# Neural-network predictions for materials that may not exist

According to ML-r2SCAN+rVV10, PbGaF$_7$ [P2$_1$] has a hole effective mass m$_h$* of 10.4 mₑ. According to ML-r2SCAN+rVV10, Rb$_2$SrSnSe$_4$ [P2/m] has a hole effective mass m$_h$* of 1.05 mₑ. At the ML-r2SCAN level, MgBeTe2 [Cm] shows a hole effective mass m$_h$* of 0.59 mₑ. According to ML-r2SCAN, Al$_2$Tl$_2$CoS$_5$ [Imm2] has a hole effective mass m$_h$* of 2.39 mₑ. According to ML-r2SCAN+rVV10, WOI4 [P-1] has a hole effective mass m$_h$* of 0.90 mₑ. At the ML-r2SCAN level, Ba$_6$MgNi$_2$W$_3$O$_{18}$ [I4/mmm] shows a hole effective mass m$_h$* of 2.92 mₑ. According to ML-r2SCAN+rVV10, SrInGa$_4$Te$_3$P$_3$Se$_{13}$ [P1] has a hole effective mass m$_h$* of 1.69 mₑ. According to ML-r2SCAN+rVV10, K$_{16}$Zr$_7$PbF$_{48}$ [P$\bar{1}$] has a hole effective mass m$_h$* of 48 mₑ. At the ML-r2SCAN level, SrAgF$_6$ [P$\bar{1}$] shows a hole effective mass m$_h$* of 6.1 mₑ. According to ML-r2SCAN+rVV10, C$_{28}$H$_{38}$Br$_2$Co$_2$N$_2$P$_2$RhS$_2$ [P$\bar{1}$] has a hole effective mass m$_h$* of 21.5 mₑ. At the ML-r2SCAN+rVV10 level, C18H15NO6 [P-1] shows a hole effective mass m$_h$* of 9.5 mₑ. According to ML-r2SCAN, Rb2SrCdF6 [P21/c] has a hole effective mass m$_h$* of 4.1 mₑ. According to ML-r2SCAN+rVV10, C$_{18}$H$_{48}$GaLa$_4$ [R3] has a hole effective mass m$_h$* of 12.6 mₑ. According to ML-r2SCAN, CuScSnS$_4$ [Imma] has a hole effective mass m$_h$* of 0.89 mₑ. According to ML-r2SCAN, KAsClF$_3$ [P$\bar{1}$] has a hole effective mass m$_h$* of 9.0 mₑ. According to ML-r2SCAN+rVV10, BaCaSn$_2$S$_4$ [P2/m] has a hole effective mass m$_h$* of 0.46 mₑ. At the ML-r2SCAN+rVV10 level, RbKBe$_2$Sb$_2$ [P$\bar{3}$m1] shows a hole effective mass m$_h$* of 0.41 mₑ. According to ML-r2SCAN, SrTa2H12 [P1] has a hole effective mass m$_h$* of 1.14 mₑ. According to ML-r2SCAN+rVV10, strontium dichromate (SrCr$_2$O$_7$) [P3$_2$] has a hole effective mass m$_h$* of 17.5 mₑ. According to ML-r2SCAN+rVV10, tetrafluorophosphorane (PHF$_4$) [Fmm2] has a hole effective mass m$_h$* of 6.6 mₑ. At the ML-r2SCAN, averaged at 300 K level, AgZn$_2$AlO$_4$ [I$\bar{4}$2m] shows a direction-averaged hole mass of 2.66 mₑ. According to ML-r2SCAN+U, MnTi$_2$O(SiO$_4$)$_2$ [Pnma] has a hole effective mass m$_h$* of 17.4 mₑ. At the ML-r2SCAN level, Al4SiS4 [Pa-3] shows a hole effective mass m$_h$* of 1.95 mₑ. According to ML-r2SCAN+rVV10, Rb$_2$Sc$_2$As$_2$O [I4/mmm] has a hole effective mass m$_h$* of 0.51 mₑ. At the ML-r2SCAN+U level, calcium molybdate (CaMoO$_4$) [I$\bar{4}$m2] shows a hole effective mass m$_h$* of 4.1 mₑ. At the ML-r2SCAN level, LuMgAlSe$_4$ [Imma] shows a hole effective mass m$_h$* of 0.86 mₑ. According to ML-r2SCAN+rVV10, Ba$_2$SrAs$_2$ [P$\bar{3}$m1] has a hole effective mass m$_h$* of 0.49 mₑ. At the ML-r2SCAN level, Na2ZnAgBiP4O14 [P21/c] shows a hole effective mass m$_h$* of 14.1 mₑ. At the ML-r2SCAN+rVV10 level, C$_{12}$H$_8$Cl$_6$O$_2$ [P$\bar{1}$] shows a hole effective mass m$_h$* of 6.6 mₑ. According to ML-r2SCAN+U, NiN2O6 [P3m1] has a hole effective mass m$_h$* of 5.4 mₑ. At the ML-r2SCAN level, CaAg$_2$GeS$_4$ [I$\bar{4}$2m] shows a hole effective mass m$_h$* of 0.77 mₑ. At the ML-r2SCAN level, LuBeScHfO$_6$ [P2$_1$] shows a hole effective mass m$_h$* of 3.4 mₑ.